Surrogate-model predictions

SiS₂(110) on CuBr(100)
functional: estimated r²SCAN+rVV10
ideal work of separation (W_sep): 0.32 J/m2

Mo₂N(001) on RbGeI₃(100)
functional: estimated r²SCAN+rVV10
remark: this method failed a lab check: work of separation
ideal work of separation (W_sep): 1.36 J/m2